These calculated values have been blurred a little, so none is exact

compound & symmetry & system & theory & remark & result \\
\hline
monoclinic HfO2 & - & Ta substituting for Hf and one H atom in an interstitial position on neighbouring sites & approximate HSE06 & - & binding energy for all-neutral constituents 2.14 eV \\
baddeleyite (ZrO2) & - & nearest-neighbor pair of an extra, interstitial F atom and a Hf_Zr substitution & approximate HSE06 & Hf_Zr–F_i(+1) can rearrange into a lower defect; Hf_Zr–F_i can rearrange into a lower defect & +1/0 level below the conduction band minimum 4.71 eV \\
α-quartz SiO2 & - & substitutional B on the Si site and substitutional C on the O site on neighbouring sites & approximate HSE06 & - & binding energy (positive if they attract) (between neutral defects) 3.73 eV \\
BN & F-43m & Co migration by the interstitial mechanism, zinc-blende, charge +1, unpaired electrons: 2 & approximate r2SCAN & - & migration barrier (in all three dimensions) 1.68 eV \\
Si2N2O & Cmc21 & Al_Si-O_N complex & approximate HSE06 & - & charge-neutral pair binding energy 5.59 eV \\
La2O3 & P-3m1 & interstitial B diffusion, hexagonal, charge -1, unpaired electrons: 2 & approximate HSE06 & If the spin changes on the way, to 0 unpaired electrons, the barrier in r2SCAN could be as low as 1.32 eV; If the spin changes on the way, to 0 unpaired electrons, the barrier in HSE06 could be as low as 1.39 eV & migration barrier (within the (0 0 1) plane) 2.17 eV \\
rock-salt MgO & - & Sc_Mg-Ti_Mg pair & approximate HSE06 & - & binding energy of the complex formed via Sc_Mg(+1) + Ti_Mg(+1) → Sc_Mg–Ti_Mg(+2) 0.27 eV \\
Hf0.5Zr0.5O2 in hafnia's polar orthorhombic form, with Hf and Zr in alternate (001) planes & - & Ga_Hf-Y_Hf complex & approximate HSE06 & some electrons of Ga_Hf–Y_Hf(-4) may be the host's own; the host may rearrange around Ga_Hf–Y_Hf(-4) & transition level above valence band (-2/-4) 6.03 eV \\
SiC & P63mc & Pt atom at an interstitial site, q = +2, 4H & approximate r2SCAN & - & hopping barrier for long-range diffusion (within the (0 0 1) plane) 1.56 eV \\
α-Al2O3 & - & Mg_Al-V_Al pair & approximate HSE06 & Mg_Al–v_Al can rearrange into a lower defect & -1/-2 level relative to the VBM 1.67 eV \\
diamond cubic Si & Fd-3m & germanium on the silicon site next to a fluorine interstitial & approximate HSE06 & - & reaction energy gain for Ge_Si(0) + F_i(+1) → Ge_Si–F_i(+1) -0.03 eV \\
rhombohedral LaAlO3 & - & lanthanum vacancy & approximate HSE06 & - & transition level above valence band (-2/-3) 0.72 eV \\
diamond-cubic Ge & Fd-3m & nearest-neighbor pair of a F_i interstitial and a B_Ge substitution & approximate HSE06 & - & binding energy (positive if they attract) (B_Ge(-1) + F_i(-1) → B_Ge–F_i(-2)) -0.05 eV \\
β-Ga2O3 & - & one Cl atom in place of a host O atom adjacent to a single Be atom replacing Ga & approximate HSE06 & - & binding energy for all-neutral constituents 4.27 eV \\
α-quartz GeO2 & - & complex of F on the O site and Y on the Ge site & approximate HSE06 & - & CBM-referenced depth of ε(0/-2) 0.61 eV \\
wurtzite GaN & - & substitutional B on the Ga sublattice paired with Ca replacing a Ga atom & approximate HSE06 & - & binding energy when E_F lies at mid-gap 0.42 eV \\